Machine-learning estimates, not calculations

orthorhombic Cr<sub>3</sub>C<sub>2</sub>(001) on a trigonal SiO<sub>2</sub>(10-10) substrate by ML-predicted r²SCAN+rVV10 (remark: this method failed a lab check: work of separation) → interfacial work of separation 2.96 J m-2
I-42d CaGeN2(001) on P21/c Bi2O3(10-1) by ML-predicted r²SCAN+rVV10 → interfacial work of separation 1.08 J m-2
cubic Cs<sub>2</sub>PbCl<sub>6</sub>(110) on an orthorhombic Ba<sub>2</sub>ZnBi<sub>2</sub>(010) substrate by ML-predicted r²SCAN+rVV10 → interfacial work of separation 1.02 J m-2
tetragonal La<sub>2</sub>O<sub>2</sub>Te(102) on a tetragonal K<sub>2</sub>MgH<sub>4</sub>(001) substrate by ML-predicted r²SCAN+rVV10 → interfacial work of separation 0.4 J m-2
cubic LaB<sub>6</sub>(111) on a cubic LaPd<sub>3</sub>(100) substrate by ML-predicted r²SCAN+rVV10 → interfacial work of separation 2.43 J m-2
Fm-3m AgBr(110) on Fd-3m Ge(100) by ML-predicted r²SCAN+rVV10 → interfacial work of separation 1.16 J m-2
hexagonal Hf(10-10) on a hexagonal GaN(10-10) substrate by ML-predicted r²SCAN+rVV10 (remark: this method failed a lab check: work of separation) → interfacial work of separation 4.24 J m-2
cubic CdS(100) on a cubic SrCl<sub>2</sub>(111) substrate by ML-predicted r²SCAN+rVV10 → interfacial work of separation 0.35 J m-2
cubic Na(100) on a cubic Mo<sub>3</sub>Si(100) substrate by ML-predicted r²SCAN+rVV10 → interfacial work of separation 1.49 J m-2
hexagonal V<sub>2</sub>AlC(0001) on a cubic Pb(111) substrate by ML-predicted r²SCAN+rVV10 → interfacial work of separation 2.75 J m-2
tetragonal Pt<sub>2</sub>Si(101) on an orthorhombic CoGe<sub>2</sub>(110) substrate by ML-predicted r²SCAN+rVV10 → interfacial work of separation 2.69 J m-2
orthorhombic YAlO<sub>3</sub>(001) on a hexagonal GaS(0001) substrate by ML-predicted r²SCAN+rVV10 → interfacial work of separation 0.32 J m-2
P4/nmm TaMoN(001) on I4/m Ti4O5(100) by ML-predicted r²SCAN+rVV10 → interfacial work of separation 1.93 J m-2
cubic Pb(100) on a cubic Ir(110) substrate by ML-predicted r²SCAN+rVV10 → interfacial work of separation 3.04 J m-2
hexagonal TaGe<sub>2</sub>(0001) on a hexagonal TaB<sub>2</sub>(10-11) substrate by ML-predicted r²SCAN+rVV10 → interfacial work of separation 3.06 J m-2
cubic ScPd<sub>3</sub>(100) on a hexagonal WSe<sub>2</sub>(0001) substrate by ML-predicted r²SCAN+rVV10 (remark: this method failed a lab check: work of separation) → interfacial work of separation 1.31 J m-2
P63/mmc Pt2Si3(0001) on Fmmm Rb2P3(111) by ML-predicted r²SCAN+rVV10 (remark: this method failed a lab check: work of separation) → interfacial work of separation 0.98 J m-2
tetragonal PbTiO<sub>3</sub>(100) on a tetragonal Rb<sub>2</sub>HgO<sub>2</sub>(001) substrate by ML-predicted r²SCAN+rVV10 → interfacial work of separation 1.73 J m-2
R-3c Zr3O(10-11) on Fd-3m ZrW2(100) by ML-predicted r²SCAN+rVV10 → interfacial work of separation 4.49 J m-2
rhombohedral CaSnO<sub>3</sub>(01-12) on a cubic CsAu(110) substrate by ML-predicted r²SCAN+rVV10 → interfacial work of separation 0.54 J m-2
interface between Y(0001) and C-terminated WC(0001) by ML-predicted r²SCAN+rVV10 (remark: this method has passed no lab check, and failed one on pairs that react) → interfacial work of separation 6.24 J m-2
tetragonal NbTe<sub>4</sub>(100) on a rhombohedral KErS<sub>2</sub>(10-14) substrate by ML-predicted r²SCAN+rVV10 (remark: this method failed a lab check: work of separation) → interfacial work of separation 0.37 J m-2
tetragonal AgInSe<sub>2</sub>(110) on a tetragonal MnO<sub>2</sub>(100) substrate by ML-predicted r²SCAN+rVV10 → interfacial work of separation 0.84 J m-2
interface between Li(110) and B-terminated TaB<sub>2</sub>(0001) by ML-predicted r²SCAN+rVV10 (remark: this method has passed no lab check, and failed one on pairs that react) → interfacial work of separation 3.51 J m-2